Machine-learning estimates for materials that may not exist (not simulated directly)

Calculations on UOBr₃ (P4₂/mnm, #136) (at a temperature of 300 K) with ML-r2SCAN+rVV10 yield a frequency below which phonons contribute 90% of κ_L of 442 cm⁻¹.

Calculations on Na2Se2 (P63/mmc) (at 300 K) with ML-r2SCAN yield a frequency below which phonons contribute 90% of κ_L of 107 cm⁻¹.